# ML estimates for real and hypothetical materials (not calculations)

Within ML-r2SCAN meta-GGA, a-Ba9As16Se75 (remark: a learned potential made the glass) is found to have a static dielectric constant of 11.9.

Within ML-r2SCAN meta-GGA, a-Ge22Te36Se36S6 (remark: a learned potential made the glass) is found to have a static dielectric constant of 13.9.

Within ML-r2SCAN meta-GGA, amorphous Si55Ga45 oxide (remark: a learned potential made the glass) is found to have a static dielectric constant of 6.14.

Within ML-r2SCAN meta-GGA, a-Y0.53Bi0.47O0.719N0.521 (remark: a learned potential made the glass) is found to have a static dielectric constant of 24.0.

Within ML-r2SCAN meta-GGA, a-Si0.59Al0.41O1.072N0.482 (remark: a learned potential made the glass) is found to have a static dielectric constant of 7.07.

amorphous La77Al12In11 oxide was studied in ML-r2SCAN meta-GGA (remark: a learned potential made the glass), where its static dielectric constant equals 23.7.

Within ML-r2SCAN meta-GGA, a-Se83S17 (remark: a learned potential made the glass) is found to have a static dielectric constant of 7.40.

amorphous Sn37Zr36Ga14Zn13 oxide was studied in ML-r2SCAN meta-GGA (remark: a learned potential made the glass), where its static dielectric constant equals 16.8.

amorphous Zr74Lu26 oxide was studied in ML-r2SCAN meta-GGA (remark: a learned potential made the glass), where its static dielectric constant equals 21.5.

a-Si44N56 (mass density 2.637 g cm⁻³) was studied in ML-r2SCAN meta-GGA (remark: a learned potential made the glass), where its static dielectric constant equals 7.8.

amorphous C56H21N23 at 2.312 g/cm³ was studied in ML-r2SCAN meta-GGA (remark: a learned potential made the glass), where its static dielectric constant equals 7.36.

amorphous Te53Ge23Se24 was studied in ML-r2SCAN meta-GGA (remark: a learned potential made the glass), where its static dielectric constant equals 19.2.